Rough figures, taken from calculations and perturbed at random

monoclinic HfO2, Lu_Hf-Lu_Hf pair by approximate HSE06 (remark: the host may rearrange around Lu_Hf–Lu_Hf(+1); a lower state of Lu_Hf–Lu_Hf(+1) may be missing) => energy lowering upon pairing, Lu_Hf(0) + Lu_Hf(+1) → Lu_Hf–Lu_Hf(+1) 1.26 eV
monoclinic ZrO2 (space group P21/c), single La atom replacing Zr and the Ga_Zr substitutional defect on neighbouring sites by approximate HSE06 (remark: the host may rearrange around Ga_Zr–La_Zr(+1); a lower state of Ga_Zr–La_Zr(+1) may be missing; the host may rearrange around Ga_Zr–La_Zr(0)) => thermodynamic charge transition level (+1/0) from the valence band 0.43 eV